A machine-learned model estimated all of the following values to approximate the stated functional; they are not calculations or measurements. Some random noise has been added.

The surrogate hybrid DFT (HSE06) value of the total cluster binding energy for a cluster of four Zn substituted next to a vacancy in diamond cubic elemental silicon (remark: all defects neutral) is 6.88 eV.
The predicted stepwise interstitial binding energy for the vanadium interstitial trapped by a vacancy decorated with three Mg on adjacent substitutional sites in diamond-cubic Ge (Fd-3m) (remark: all defects neutral), using surrogate hybrid DFT (HSE06), is about 2.6 eV.
Based on surrogate hybrid DFT (HSE06), the Eb for neutral defects (isolated defects minus complex) for an interstitial cobalt atom paired with an interstitial titanium atom in diamond cubic elemental silicon is estimated at 1.58 eV.
Surrogate hybrid DFT (HSE06) puts the total association energy (energy released when the vacancy and all dopants come together, all species neutral) for the vacancy-dopant cluster Ga2SnV in silicon-I at 3.7 eV.
